Estimates for ideal, clean interfaces

compound & functional & remark & ideal work of separation [J/m²] \\
\hline
orthorhombic Ru4Si3(001) on cubic scandium monoselenide (100) & ML-r²SCAN+rVV10 & - & 2.4 \\
tetragonal CoPt(001) on hexagonal hafnium(10-10) & ML-r²SCAN+rVV10 & - & 5.34 \\
Pnma Co2Si(001) on I41/a SrAu2O4(100) & ML-r²SCAN+rVV10 & this method failed a lab check: work of separation & 3.07 \\
Os(0001) on Y-ended YB2(0001) (aluminium diboride structure) & ML-r²SCAN+rVV10 & this method has passed no lab check, and failed one on pairs that react & 3.94 \\
cubic hafnium oxide (110) on cubic lithium selenide (110) & ML-r²SCAN+rVV10 & - & 1.25 \\
orthorhombic titanium digermanide (111) on orthorhombic distrontium silicide (100) & ML-r²SCAN+rVV10 & this method failed a lab check: work of separation & 1.4 \\
1T'-MoTe2(001) on cubic lithium bromide (110) & ML-r²SCAN+rVV10 & this method failed a lab check: work of separation & 0.19 \\
cubic Pd3Sn(111) on cubic Mo3Ge(110) & ML-r²SCAN+rVV10 & - & 3.77 \\
2H-AgAlO2(10-10) on cubic scandium fluoride (110) & ML-r²SCAN+rVV10 & - & 0.68 \\
CsCl-type NdHg(110) on hexagonal BaAg5(11-21) & ML-r²SCAN+rVV10 & - & 1.62 \\
P-6m2 ZrTe(10-10) on R-3m KTbS2(10-11) & ML-r²SCAN+rVV10 & this method failed a lab check: work of separation & 0.22 \\
orthorhombic ZrPtGe(001) on hexagonal cadmium sulfide (10-10) & ML-r²SCAN+rVV10 & this method failed a lab check: work of separation & 1.61 \\
Pnnm CrB4(101) on Fd-3m LaRu2(100) & ML-r²SCAN+rVV10 & - & 3.43 \\
fcc platinum(100) on rhombohedral nickel subsulfide (01-12) & ML-r²SCAN+rVV10 & - & 3.53 \\
fcc cobalt(110) on rhombohedral RbNdSe2(10-11) & ML-r²SCAN+rVV10 & this method failed a lab check: work of separation & 1.14 \\
lanthanum(001) in contact with BaO-terminated barium zirconate (001) & ML-r²SCAN+rVV10 & this method failed a lab check: a work of adhesion's change between two substrates & 1.09 \\
orthorhombic red lead (100) on orthorhombic distrontium silicide (100) & ML-r²SCAN+rVV10 & - & 1.73 \\
tetragonal lead titanate (100) on orthorhombic lanthanum gallate (100) & ML-r²SCAN+rVV10 & - & 1.87 \\
Pnma Pt2Ge3(001) on Pnma Ca2Sn(001) & ML-r²SCAN+rVV10 & this method failed a lab check: work of separation & 1.73 \\
hexagonal cobalt(0001) on tetragonal ditungsten boride (211) & ML-r²SCAN+rVV10 & - & 5.13 \\
NaTl-type LiGa(110) on orthorhombic PtGeSe(010) & ML-r²SCAN+rVV10 & this method failed a lab check: work of separation & 1.21 \\
orthorhombic chromium monoboride (111) on tetragonal tantalum tetratelluride (100) & ML-r²SCAN+rVV10 & - & 1.01 \\
cubic rhodium silicide (111) on cubic boron phosphide (111)B & ML-r²SCAN+rVV10 & this method failed a lab check: work of separation & 3.19 \\
orthorhombic copper monotelluride (001) on cubic titanium nickel tin (100) & ML-r²SCAN+rVV10 & this method failed a lab check: work of separation & 1.39 \\
tetragonal germanium dioxide (101) on trigonal Ag2BaS2(0001) & ML-r²SCAN+rVV10 & - & 0.51 \\
CsCl-type LiTl(100) on tetragonal Ti4O5(100) & ML-r²SCAN+rVV10 & - & 1.56 \\
trigonal dititanium oxide (0001) on matlockite-type lead fluorobromide (001) & ML-r²SCAN+rVV10 & this method failed a lab check: work of separation & 1.57 \\
fcc palladium(110) on cubic rubidium auride (110) & ML-r²SCAN+rVV10 & this method failed a lab check: work of separation & 1.8 \\
P-6m2 WC(10-10) on Pm-3m Ti3AlC(110) & ML-r²SCAN+rVV10 & - & 5.35 \\
antifluorite diiridium phosphide (110) on tetragonal PZT 50/50 (110) [perovskite (100)] & ML-r²SCAN+rVV10 & this method failed a lab check: work of separation & 1.53 \\
Fd-3m LaRh2(111) on Pn-3m SiC2N4(111) & ML-r²SCAN+rVV10 & this method failed a lab check: work of separation & 1.75 \\
I-42d CuGaS2(110) on Pnnm OsSb2(110) & ML-r²SCAN+rVV10 & - & 0.68 \\